Surrogate-model predictions

[estimated HSE06] h-BN in P63/mmc, B_N-Re_B pair: reaction energy gain for B_N(-1) + Re_B(0) → B_N–Re_B(-1) = 3.29 eV
[estimated HSE06] α-quartz SiO2, O_i interstitial beside a potassium interstitial: equilibrium binding energy at mid-gap = 2.1 eV
[ML-HSE06] zinc-blende InP, Ga at a P site paired with a Se atom occupying a P site: fixed-charge binding energy (q = +2) = -0.09 eV
[ML-predicted HSE06] germanium, one Be atom in an interstitial position paired with the Au_Ge substitutional defect at nearest-neighbour distance: binding energy evaluated at the conduction band's bottom = 1.36 eV
[ML-estimated HSE06] silicon, extra Co atom between lattice sites as a nearest neighbour of the Bi_Si substitutional defect: neutral complex dissociation energy = 0.24 eV
[ML-predicted HSE06] β-SiC, single H interstitial in the first coordination shell of the Cl_C substitutional defect: binding energy (positive if they attract) (between neutral defects) = 2.45 eV
[surrogate HSE06] hexagonal La2O3 in P-3m1, Si at a La site next to an extra, interstitial Fe atom: complex binding energy for total charge -1 = 1.09 eV
[ML-predicted HSE06] wurtzite AlN, nearest-neighbour configuration of W occupying one Al site and the B-on-Al substitution: fixed-charge binding energy for B_Al(0) + W_Al(-2) → B_Al–W_Al(-2) = 0.55 eV
[ML-HSE06] bixbyite In2O3, Ti_In substitution beside strontium in place of one indium atom: neutral binding energy = 2.63 eV
[ML-HSE06] monoclinic HfO2, single Li interstitial directly beside Te at a site normally held by O: pair binding energy for a Fermi level at the conduction band's bottom = 0.47 eV
[ML-predicted HSE06] zinc-blende GaAs, Ca on Ga's site next to interstitial Cr: association energy for Ca_Ga(-1) + Cr_i(0) → Ca_Ga–Cr_i(-1) = 0.19 eV
[ML-predicted HSE06] rutile TiO2, complex of substitutional arsenic on the titanium sublattice and a carbon atom occupying an oxygen site: energy gain upon As_Ti(+1) + C_O(+6) → As_Ti–C_O(+7) = 0.29 eV
[estimated HSE06] bulk 2H-WSe2, antimony on the tungsten site next to a potassium atom at an interstitial site: pair binding energy for a Fermi level at the conduction band's bottom = 0.41 eV
[ML-predicted HSE06] zinc-blende SiGe in F-43m, F at a site normally held by Ge next to P substituting for Si, an ordered alloy: binding energy of the complex formed via F_Ge(+1) + P_Si(+1) → F_Ge–P_Si(+2) = 0.69 eV
[ML-estimated HSE06] wurtzite GaN, Hf on the Ga site next to a Sn atom occupying a Ga site: defect-pair binding energy for Hf_Ga(+1) + Sn_Ga(+1) → Hf_Ga–Sn_Ga(+2) = -0.45 eV
[ML-predicted HSE06] zinc-blende GaP, complex of B in place of one Ga atom and a Na interstitial: binding energy (positive if they attract) (B_Ga(0) + Na_i(+1) → B_Ga–Na_i(+1)) = -0.02 eV
[surrogate HSE06] zinc-blende ZnTe, K_Zn-Ta_Zn pair: binding energy (positive if they attract) (K_Zn(-1) + Ta_Zn(-1) → K_Zn–Ta_Zn(-2)) = -0.23 eV
[surrogate HSE06] CaF2 in Fm-3m, extra, interstitial fluorine atom beside boron replacing a calcium atom: association energy for B_Ca(-1) + F_i(-1) → B_Ca–F_i(-2) = 0.35 eV
[ML-estimated HSE06] litharge-type SnO, Ge replacing a Sn atom paired with the O vacancy: energy released by the reaction Ge_Sn(0) + v_O(0) → Ge_Sn–v_O(0) = 0.13 eV
[ML-estimated HSE06] monoclinic ZrO2, C_Zr-La_Zr complex: binding energy with the Fermi level at the host's own trapped hole's level = 0.96 eV
[ML-predicted HSE06] corundum (Al2O3), nearest-neighbour configuration of the Cu interstitial and an extra Cr atom between lattice sites: stabilization energy of the pair in Cr_i(+3) + Cu_i(+2) → Cr_i–Cu_i(+5) = -1.51 eV
[ML-HSE06] tetragonal SrTiO3 in I4/mcm, Ca_Ti substitutional defect as a nearest neighbour of Zr at a site normally held by Ti: binding energy of the complex formed via Ca_Ti(0) + Zr_Ti(0) → Ca_Ti–Zr_Ti(0) = -0.05 eV
[ML-HSE06] fluorite CeO2, Zn at a Ce site paired with interstitial Mn: fixed-charge binding energy (q = -2) = 1.18 eV
[ML-HSE06] zinc-blende ZnS in F-43m, single Li interstitial directly beside the Cl-on-S substitution: binding energy of the 0 complex = 0.89 eV